Al$_{0.9375}$Ga$_{0.0625}$P$_{0.0625}$Sb$_{0.9375}$/In$_{0.5}$Al$_{0.5}$As$_{0.8125}$P$_{0.1875}$ grown on GaP$_{0.1875}$Sb$_{0.8125}$(001) by ML-HSE06 + SOC (remark: this method failed a lab check) → valence band offset E$_{v}$(Al$_{0.9375}$Ga$_{0.0625}$P$_{0.0625}$Sb$_{0.9375}$) − E$_{v}$(In$_{0.5}$Al$_{0.5}$As$_{0.8125}$P$_{0.1875}$) 0.6 eV
orthorhombic Rh$_{2}$Sm$_{3}$Ge$_{3}$ (Cmcm, orthorhombic) by ML-r²SCAN (remark: without LO-TO splitting) → maximum zone-center phonon frequency (no LO-TO splitting) 238 cm^-1
triclinic Ag$_{3}$Cu$_{3}$As$_{2}$S$_{3}$O$_{3}$ (P-1, triclinic) by ML-r2SCAN and r2SCAN+rVV10 → high-frequency dielectric constant ε$_{∞}$ 8.0
InPO4 (Cmcm) by ML-r²SCAN → electronic contribution to the dielectric constant from r2SCAN 3.1
MnTi6S12 (C2/m) by ML-r²SCAN → E$_{f}$ -1.5 eV/atom
P63/mmc NbSe2(0001) on F-43m NbRuSb(110) by ML-r2SCAN+rVV10 (remark: this method failed a lab check) → work of separation 1.4 J m⁻²
triclinic ordered Al$_{0.5}$Ga$_{1.5}$S$_{3}$ (101) (P-1, triclinic) by ML-RPBE → RPBE ΔE$_{ads}$(*S) 0.9 eV
Nb2V5Si8OsW3 (P4/mmm) by ML-LDA → bulk modulus K 254 GPa
amorphous Si64Au29Mg7 oxide by ML-r2SCAN+rVV10 (remark: a learned potential made the glass) → formation energy -2.5 eV/atom
tetragonal Ga$_{8}$ZnMg$_{2}$ (103) (P4/mmm, tetragonal) by ML-r²SCAN → work function 4.1 eV
KPrPdO3 (C2/m), (001) surface by ML-r²SCAN (remark: 4f levels left out) → ionization energy 2.5 eV
non-crystalline silicon aluminum oxide (Al/(Si+Al) = 0.19) by ML-r2SCAN+rVV10 (remark: a learned potential made the glass) → mass density ρ$_{m}$ 2.3 g cm⁻³
tetragonal PdBi$_{28}$Ag (P4$_{2}$/mnm, tetragonal) by ML-r²SCAN → shear modulus of elasticity 12 GPa
Sc3As2P (P-3m1), (0001) surface by ML-r²SCAN → surface energy σ 1.7 J m⁻²
orthorhombic CdYRbSe$_{3}$ (Cmcm, orthorhombic) by ML-r2SCAN+rVV10 (remark: without LO-TO splitting) → maximum zone-center phonon frequency (no LO-TO splitting) 221 cm^-1
InGaSb (6.25% In)/InAsP (6.25% P) grown on In$_{0.9375}$Al$_{0.0625}$As$_{0.4375}$Sb$_{0.5625}$(001) by ML-HSE06 + SOC (remark: this method failed a lab check) → valence band offset E$_{v}$(In$_{0.0625}$Ga$_{0.9375}$Sb) − E$_{v}$(InAs$_{0.9375}$P$_{0.0625}$) 0.5 eV
Zn0.3125Cd0.6875Se/Al0.75Ga0.25As0.875Sb0.125 on AlP(001) by ML-HSE06 + SOC (remark: this method failed a lab check) → valence band offset E$_{v}$(Zn$_{0.3125}$Cd$_{0.6875}$Se) − E$_{v}$(Al$_{0.75}$Ga$_{0.25}$As$_{0.875}$Sb$_{0.125}$) -0.7 eV
orthorhombic AlAc$_{3}$O$_{6}$ (Cmc2$_{1}$, orthorhombic), W$_{Ac}$ defect by ML-r2SCAN with HSE06 band edges (remark: further charges may be stable) → (+/0) thermodynamic transition level above the valence band edge 4.0 eV
MoSe$_{2}$(0001) (P6$_{3}$/mmc) on top of ZrO$_{2}$(110) (Fm-3m) by ML-r2SCAN+rVV10 with HSE06 band edges → valence band offset E$_{v}$(MoSe$_{2}$) − E$_{v}$(ZrO$_{2}$) 1.2 eV
CdP2 (I4122) by ML-r2SCAN+rVV10 → average LTC at 300 K excluding isotope scattering, from r2SCAN Boltzmann transport calculations 6 W/(m K)
non-crystalline Hf-Al-Y-O-N (cation ratio Hf:Al:Y = 44:42:14, N/(N+O) = 0.38) by ML-r2SCAN with HSE06's shift (remark: a learned potential made the glass; this method failed a lab check) → predicted Tauc band gap 3.8 eV
cuprite Cu$_{2}$O, Mn$_{Cu}$ defect by ML-r2SCAN with HSE06 band edges (remark: further charges may be stable) → (+/0) thermodynamic transition level above the valence band edge 1.4 eV
Bi$_{3}$Pd/amorphous ZrO$_{2}$ interface by ML-r²SCAN (remark: a learned potential made the glass; this method failed a lab check) → effective workfunction Φ$_{eff}$ 4.4 eV
SiGe (81.25% Ge)/SiSn (3.125% Sn) grown on Si$_{0.5}$Sn$_{0.5}$(001) by ML-HSE06 + SOC (remark: this method failed a lab check) → valence band offset E$_{v}$(Si$_{0.1875}$Ge$_{0.8125}$) − E$_{v}$(Si$_{0.96875}$Sn$_{0.03125}$) 0.3 eV
monoclinic CClF$_{3}$ (P2$_{1}$/c, monoclinic) by ML-r²SCAN → electronic contribution to the dielectric constant from r2SCAN 2.0
Ni(111) coating on YOF(0001) by ML-r2SCAN+rVV10 with HSE06 band edges → E$_{c}$ − E$_{F}$ at the interface 3.1 eV
Bi$_{2}$Te$_{2}$Se (2L) by ML-r2SCAN+rVV10 (remark: this method failed a lab check) → work of separation 0.29 J m⁻²
bcc Ti, calcium dissolved at low concentration by ML-r²SCAN → solution energy relative to the elemental solute 2.0 eV
hexagonal ScAg$_{4}$La (30-31) (P-6m2, hexagonal) by ML-r²SCAN → surface energy σ 1.0 J m⁻²
Li19Sc4Ga7SnIr (P-1) by ML-r²SCAN → bulk modulus K 42 GPa
orthorhombic Cd$_{3}$Te$_{2}$Se (Imm2, orthorhombic), neutral V$_{Se}$ defect, Se-rich by ML-r2SCAN+rVV10 → formation energy E$_{f}$ 3.0 eV
Ba5Zr2As2O13 (P63/mmc), neutral O vacancy, O-rich by ML-r²SCAN → formation energy E$_{f}$ 3.3 eV